Estimated by a model fitted to DFT

{"formula": "orthorhombic HfO₂", "sg": "Pca2₁", "case": "Lu–vacancy defect pair (Lu_Hf–V_Hf)", "xc": "ML-estimated HSE06 hybrid DFT", "binding energy (energy released on pairing) for Lu_Hf× + V_Hf× -> (Lu_Hf-V_Hf)× [eV]": 0.83}
{"formula": "α-Al₂O₃", "case": "Fe–Zn defect pair (Fe_Al–Zn_Al)", "xc": "estimated HSE06 hybrid DFT", "binding energy (energy released on pairing) for Fe_Al′′ + Zn_Al′ -> (Fe_Al-Zn_Al)′′′ [eV]": -0.78}